{"formula": "Al2HfSe5", "sg": "C2/m, No. 12", "case": "aluminum-on-selenium antisite (AlSe), growth conditions giving the lowest defect formation energy", "xc": "ML-r2SCAN+rVV10 with HSE06 band edges", "remark": "further charges may be stable", "formation energy (E_F = E_g/2) [eV]": 2.21}
{"formula": "strontium orthotitanate", "sg": "I4/mmm, No. 139", "case": "aluminum dopant on a titanium site (AlTi), growth conditions giving the lowest defect formation energy", "xc": "ML-r2SCAN with HSE06 band edges", "remark": "further charges may be stable", "formation energy (E_F = E_g/2) [eV]": -0.26}
{"formula": "In3PO4", "sg": "P63, No. 173", "case": "magnesium dopant on an indium site (MgIn), growth conditions giving the lowest defect formation energy", "xc": "ML-r2SCAN with HSE06 band edges", "remark": "further charges may be stable", "formation energy (E_F = E_g/2) [eV]": 1.84}
{"formula": "CdSnP2", "sg": "I-42d", "case": "interstitial H, in the growth that favours it most", "xc": "ML-r2SCAN+rVV10 with HSE06 band edges", "remark": "further charges may be stable", "formation energy (E_F = E_g/2) [eV]": 1.17}